# ML estimates for materials that may not exist

| crystal | symmetry | method | remark | result |
|---|---|---|---|---|
| ZnGaAl | Pmmn | ML-optB86b-vdW | - | formation energy per atom 0.04 eV per atom |
| a-Zr₀.₆Pr₀.₄O₁.₃₁N₀.₃₃/GaN insulator-semiconductor interface | - | ML-r²SCAN with hybrid band edges | a learned potential made the glass; this method failed a lab check; 4f levels left out | conduction band offset (Zr₀.₆Pr₀.₄O₁.₃₁N₀.₃₃ relative to GaN) 1.16 eV |
| LiCl(001) with a Zn(0001) overlayer | - | ML-r²SCAN+rVV10 with HSE06 band edges | - | barrier height Φ_Bn 3.94 eV |
| triclinic Y₃RuP₄O₁₆ | P1, triclinic | ML-r²SCAN, quasi-harmonic to first order | - | r²SCAN orientation-averaged coefficient of linear thermal expansion at 300 K 5.4 ppm/K |
| tetragonal Ba₂HfS₄(001) deposited on tetragonal CuBSe₂(101), lattice match 2 | - | ML-r²SCAN+rVV10 with HSE06 band edges | - | VBM of Ba₂HfS₄ relative to CuBSe₂ -1.11 eV |
| amorphous Ti53Ta43Ba4 oxide | - | ML-r²SCAN+rVV10 | a learned potential made the glass | E-modulus 100 GPa |
| rhombohedral BaGe₂V₂O₈ | R3̄, rhombohedral | ML-r²SCAN+U and HSE06 | - | static dielectric constant ε_0 11.0 |
| amorphous As47Sb53 | - | an ML model of a learned potential | - | density 5.59 g/cm³ |
| RbHS2O7 | P21/c | ML-r2SCAN | - | ε_inf 2.20 |
| monoclinic ZnP₂ | C2/c, monoclinic | ML-r2SCAN | - | electron effective mass m* 0.41 m_0 |
| monoclinic Tl₂CsBS₃ | P2₁/m, monoclinic | ML-HSEsol | - | formation energy per atom -0.70 eV per atom |
| hexagonal AlN(101̄0) deposited on pyrite-type RuSe₂(100) | - | ML-r²SCAN+rVV10 with HSE06 band edges | - | VBM of AlN relative to RuSe₂ -1.12 eV |